Surrogate-model predictions for possibly hypothetical materials (not first-principles results)

crystal	space group	system	functional	remark	result
LiB2CS4	I213	-	ML-r²SCAN	-	effective mass of holes 5 m_e
(30$\bar{3}$1) Pd2 S6 Ta3 surface	P6$_3$/mmc	-	an ML model of the study of adsorption in HSE06 (starting from r2SCAN's structures)	-	energy of adsorption of OH from the Heyd–Scuseria–Ernzerhof (HSE06) functional -1.1 eV
As1 Cs1 O4 Pb1	P2$_1$/m	-	ML-r2SCAN and HSE06	-	static k value 12
In$_{0.4375}$Al$_{0.5625}$As$_{0.4375}$P$_{0.5625}$/Hg$_{0.625}$Mg$_{0.375}$Se interface, pseudomorphic on GaAs(001)	-	-	ML-HSE06 + spin-orbit coupling	this method failed a lab check	conduction band discontinuity ΔE$_c$ (positive if higher in Hg$_{0.625}$Mg$_{0.375}$Se) -1.1 eV
Cmcm BaCu4S3(010) on R-3m B6O(0001)	-	-	ML-r2SCAN+rVV10 with HSE06 band edges	-	valence band discontinuity ΔE$_v$ (positive if higher in BaCu$_4$S$_3$) 1.9 eV
LiTa2C3	P-3m1	-	ML-r2SCAN, quasi-harmonic to first order	-	r²SCAN orientation-averaged coefficient of linear thermal expansion at 300 K 9 ppm/K
Sc(10$\bar{1}$0)/single-layer SnSe$_2$	-	-	ML-r2SCAN+rVV10	-	rigid work of separation 7.7 J m-2
benitoite (BaTiSi$_3$O$_9$)	-	-	ML-HSE06	-	estimated VBM–CBM gap 5.0 eV
Mg1 O6 Sn1 Te1	P312	-	ML-r2SCAN+U	-	effective mass of holes 5 m_e
Au8 Ga5 Zr4	P$\bar{3}$	-	ML-r²SCAN	-	free-carrier plasma frequency 2.5 eV
a-C$_{13}$H$_{35}$Si$_{52}$ (2.079 g/cc)	-	-	ML-r2SCAN+rVV10	a learned potential made the glass	per-atom formation energy 0.1 eV/atom
InAs/In$_{0.6875}$Al$_{0.3125}$As$_{0.75}$Sb$_{0.25}$ interface, pseudomorphic on Al$_{0.125}$Ga$_{0.875}$Sb(001)	-	-	ML-HSE06 + spin-orbit coupling	this method failed a lab check	conduction band discontinuity ΔE$_c$ (positive if higher in In$_{0.6875}$Al$_{0.3125}$As$_{0.75}$Sb$_{0.25}$) 0.5 eV
(10$\bar{1}$) Co1 Ga1 La1 surface	C2/m	-	ML-r²SCAN	-	surface energy σ 0.9 J m-2
K1 N3 Th2	P3$_2$12	-	ML-r²SCAN	-	ΔH$_f$ -1.4 eV/atom
a-Sn$_{65}$Ge$_{24}$S$_{11}$	-	-	ML-r2SCAN+rVV10	a learned potential made the glass	density ρ 5.7 g/cm3
In1 Se6 Y3	R3	Se diffusing interstitially, path: the easiest	ML-HSE06 on a learned potential's paths	-	migration barrier E$_m$ 0.5 eV
monolayer MoTe2 on Fe(110)	-	-	ML-r2SCAN+rVV10	-	rigid work of separation 1.4 J m-2
Au3 Bi4 La3	I$\bar{4}$3d	La-site Zn	ML-HSE06	further charges may be stable	acceptor level (-/0) above E$_v$ 0.0 eV
C1 O2 Si2	R3m	temperature: 300	ML-r²SCAN	-	isotropic average of the lattice thermal conductivity tensor at 300 K without isotopic disorder (phonon Boltzmann equation, r2SCAN meta-GGA) 123 W/(m·K)
(111) Ge1 N2 Zn1 surface	P2$_1$/c	-	ML-r²SCAN	-	surface energy σ 1.6 J m-2
(001) Au6 Ca5 In4 P1 Sn1 surface	P4/mmm	-	ML-r²SCAN	-	DFT-r2SCAN adsorption energy of atomic fluorine -1.6 eV
a-BaO–SiO$_2$ (52 mol% BaO, 48 mol% SiO$_2$)	-	-	ML-r2SCAN+rVV10	a learned potential made the glass	density ρ 4.3 g/cm3
a-Bi$_2$O$_3$–HfO$_2$–ZrO$_2$ (39.9 mol% Bi$_2$O$_3$, 32.2 mol% HfO$_2$, 28 mol% ZrO$_2$)	-	-	ML-r2SCAN+rVV10	a learned potential made the glass	density ρ 8.2 g/cm3
Ba2AuGa	P21/m	-	ML-r²SCAN	-	estimated VBM–CBM gap 0.0 eV